The following values are all machine-learning estimates of the named functional's results, rather than calculations or measurements. Some random noise has been added.

The entry for the AgMg(110)/Mg-terminated MgB2(0001) (aluminium diboride type) stack with Si at 0.42 monolayer coverage between the layers (remark: this method has passed no lab check, and failed one on pairs that react) records the ML-predicted r²SCAN+rVV10 impurity-modified work of separation as 1.7 J m-2.
For the total cluster binding energy for the Si4V complex in diamond-cubic Ge (remark: all defects neutral), the ML-predicted HSE06 value is 0.2 eV.
For interstitial Mn placed at the AgZn-on-Si(111) interface (remark: an idealized interface), the segregation energy (final minus initial energy as the dopant leaves the semiconductor interior for the best interface site) expected from ML-predicted r2SCAN is -1.43 eV.
The short answer is that the ML-predicted r²SCAN+rVV10 relaxed interfacial work of separation for a layer of Ta(110) on a substrate of Nb2O5(111) (B-type pentoxide type) with 0.38 ML of Si sandwiched between them (remark: this method failed a lab check: a work of adhesion's change between two substrates) is 1.2 J m-2.
In the case of the Cr(110)/C-terminated WC(0001) (tungsten carbide type) interface after the addition of Zr at an areal density of 13.7 nm^-2 (remark: this method has passed no lab check, and failed one on pairs that react), the relaxed work of separation from ML-predicted r²SCAN+rVV10 is 4.38 J m-2.
Our ML-predicted HSE06 estimate of the neutral-interstitial binding energy for diamond cubic Si containing an extra Hf atom between lattice sites attached to the vacancy-dopant cluster B3V is about 5.0 eV.
Note that the ML-predicted HSE06 binding energy E_b (energy cost of separating the pair) for neutral defects for Bi on Si's site next to Fe on Si's site in zinc-blende SiGe (F-43m, an ordered alloy) is 1.68 eV.
Our ML-predicted r²SCAN+rVV10 estimate of the separation energy per unit area (after relaxation, impurity kept on the side that minimizes the energy) for Pd(001) in contact with YOF(0001) (rhombohedral oxyfluoride type) across an interface containing 7.3e14 Mn atoms per square centimetre (remark: this method failed a lab check: a work of adhesion's change between two substrates) is about 0.6 J m-2.
With ML-predicted HSE06, the binding energy (positive if they attract) (between neutral defects) for interstitial C next to interstitial Mo in diamond cubic Si (Fd-3m) is 1.3 eV.
Within the ML-predicted r2SCAN approximation, the segregation energy (final minus initial energy as the dopant leaves the semiconductor interior for the best interface site) for interstitial Ru at the boundary between Si(110) and a film of TiPt3 (remark: an idealized interface) takes the value -1.9 eV.
According to ML-predicted HSE06, the binding energy Eb (energy cost of separating the pair) for neutral pair from neutral constituents for a substitutional N impurity at the O site neighboring a substitutional Bi impurity at the O site (N_O–Bi_O) in alpha-quartz silicon(IV) oxide (P3₂21) equals 1.86 eV.
